Mg2Be3In4Ge6P14 (P-4m2) by ML-r²SCAN+rVV10 -> shear modulus 43 GPa